# Approximate values from a learned model for known or invented materials

Crystal & Symmetry & Method & Predicted band gap [eV] \\
\hline
AcBiNa2F8 & Pmmm, No. 47 & ML-HSE06 hybrid DFT & 6.42 \\
Hf3PSe3 & P21/m, No. 11 & ML-HSE06 hybrid DFT & 0.00 \\
V2Te5 & Cmmm, No. 65 & ML-HSE06 hybrid DFT & 0.00 \\
La32O31Se8S16F & Pmm2 & ML-GW (G₀W₀@r²SCAN) & 2.29 \\
K3Y4Ga4(NO)F24·In2O & P1 & ML-HSE06 hybrid DFT & 3.62 \\
ZnNa2LiF5 & Immm, No. 71 & ML-HSE06 hybrid DFT & 6.87 \\
FeGa3V4O16 & Pa-3, No. 205 & ML-HSE06 hybrid DFT & 3.89 \\
Al32PN31 & Imm2 & ML-HSE06+D3 & 3.75 \\
Zn6TiCsP13 & P-3, No. 147 & ML-HSE06 hybrid DFT & 0.87 \\
Cr2BeSe4 & C2/m, No. 12 & ML-HSE06 hybrid DFT & 1.06 \\
NpUCs2S6 & P21/c, No. 14 & ML-HSE06 hybrid DFT & 1.50 \\
Mn2VAsO8 & I-4 & ML-HSE06 hybrid DFT & 2.73 \\
C7H7Cl2CuRh7 & P-1, No. 2 & ML-HSE06 hybrid DFT & 0.04 \\
Mg31GeSe24S8 & Cm, No. 8 & ML-HSEsol & 2.55 \\
KLuZnS3 & Cmcm & ML-HSE06 hybrid DFT & 3.70 \\
AgBiZnO4 & Imma & ML-HSE06 hybrid DFT & 0.24 \\
InCuNiCoHf3Sb2 & P3m1, No. 156 & ML-HSE06 hybrid DFT & 0.06 \\
Si4Te9 & Pca21, No. 29 & ML-HSE06 hybrid DFT & 1.69 \\
In2MnO4 & Imma, No. 74 & ML-HSE06 hybrid DFT & 0.82 \\
La8Y16Ge15Au3 & P4/mmm, No. 123 & ML-HSE06 hybrid DFT & 0.00 \\
Zn2MgBeN4 & P21, No. 4 & ML-HSE06 with spin-orbit coupling & 2.54 \\
Bi2MnY6 & P-62m, No. 189 & ML-HSE06 hybrid DFT & 0.00 \\
Bi2YK3S6 & C2/m, No. 12 & ML-HSE06 hybrid DFT & 2.94 \\
Co2CaP2 & P4/nmm, No. 129 & ML-HSE06 hybrid DFT & 0.00 \\